Learned estimates of DFT results for materials that may not exist (not calculations)

compound  theory  remark  formation energy relative to the pure elements [eV/atom]
amorphous Hf43Al36Si21 oxide  ML-r2SCAN+rVV10  a learned potential made the glass  -3.37